Surrogate-model predictions

According to ML-predicted DFT-r2SCAN, Mn migration by the interstitial mechanism in AlN (space group P63mc) (wurtzite, charge +2) has a migration barrier of 2.12 eV.